At the ML-r²SCAN level, AgWVO$_6$ in No. 163 (T = 300 K) shows a heat-capacity-weighted anharmonic linewidth-to-frequency ratio in percent of 5.32. At the ML-r²SCAN level, La$_2$CaH$_8$ in No. 71 shows a cohesive energy (E$_{coh}$) of 3.30 eV/atom. At the ML-r²SCAN level, a (104)-oriented Rb$_4$Zn$_2$SnGe surface in No. 38 shows an offset of occupied surface levels above the VB edge of 0.171 eV. At the ML-HSE06 level, an interstitial hydrogen atom (H$_{i}$) in PbSe$_2$ (lead diselenide) in No. 205 (remark: further charges may be stable) shows a (0/1-) acceptor level below the conduction band of 0.82 eV. According to ML-r²SCAN, Al$_2$In$_4$Sb$_7$Te$_6$As$_3$ in No. 15 has an energy separation to the next conduction band of 0.09 eV. According to ML-r²SCAN, Ca2Pd3AgSb4 in P-4m2 has a ratio of absorption cross-section to particle volume for a small sphere suspended in water at wavelengths of 700 to 1350 nm of 6.50 μm²/μm³. According to ML-r²SCAN, Na$_3$Li$_2$Si$_{12}$N$_{17}$ in No. 60 (T = 300 K) has a κ$_L$ along c of 10.3 W m-1 K-1. According to ML-r2SCAN + SOC, CaPd(AlO$_3$)$_2$ in No. 148 has a spin splitting of the conduction band of 0.0 meV. At the ML-r2SCAN+rVV10 with HSE06 band edges level, chromium at the magnesium position (Cr$_{Mg}$) in La$_2$MgZnTe$_5$ in No. 36 (remark: further charges may be stable) shows a (1+/0) donor level below the conduction band of 1.19 eV. According to ML-r²SCAN, MoNi$_2$Rh in No. 25 has a perceptual lightness L* of 85.3. According to ML-r²SCAN, Co$_3$InAl$_2$ in No. 191 has a maximum plasma frequency of 3.16 eV. At the ML-r²SCAN level, La$_4$Cu$_4$O$_4$Te$_3$Cr in No. 99 shows an ionic dielectric constant of 14.2. At the ML-r2SCAN+rVV10 level, Sr$_4$P$_2$Te in No. 160 shows a vibrational free energy at 1000 K of -462 meV/atom. At the ML-r²SCAN level, AcAu$_2$Ge$_2$ in No. 139 shows a θ$_D$ (from mean phonon frequency) of 192 K. According to ML-r2SCAN+rVV10, SrBr$_2$ (strontium bromide) in No. 58 has an electron m* (∥ c) of 0.37 mₑ. According to ML-r2SCAN+U shifted to the HSE06 gap, Sc$_2$MnCr$_2$F$_{12}$ in No. 14 has a direct absorption coefficient at 589 nm of 0.0 per μm.